Estimated by a model fitted to DFT

{"compound": "R-3m RbHoS2(10-14) on R-3m KYS2(10-14)", "method": "ML-r2SCAN+rVV10", "work of separation [J/m²]": 1}
{"compound": "Fm-3m Yb(100) on P-421c Pd4Se(110)", "method": "ML-r2SCAN+rVV10", "work of separation [J/m²]": 3.5}
{"compound": "tetragonal TaAs(001) on a cubic TbN(100) substrate", "method": "ML-r2SCAN+rVV10", "remark": "this method failed a lab check: work of separation", "work of separation [J/m²]": 3.8}
{"compound": "hexagonal PtSn(101̄0) on an orthorhombic Bi₂S₃(100) substrate", "method": "ML-r2SCAN+rVV10", "remark": "this method failed a lab check: work of separation", "work of separation [J/m²]": 0.7}